A fitted model's guesses for real and hypothetical materials (not simulated directly)

When HfZn2 on top of Ge(111) is calculated with ML-r2SCAN with HSE06 band edges (remark: this method failed a lab check), the electron barrier is 0.5 eV. When Nb2AlC on top of diamond(110) is calculated with ML-r2SCAN with HSE06 band edges (remark: this method failed a lab check), the electron barrier is 4.4 eV. When Hf2Cu on top of Si(111) is calculated with ML-r2SCAN with HSE06 band edges (remark: this method failed a lab check), the electron barrier is 0.3 eV. We ran ML-r2SCAN with HSE06 band edges on Ta2B on top of AlN(10-10) (remark: this method failed a lab check) and found that its electron barrier is 2.5 eV.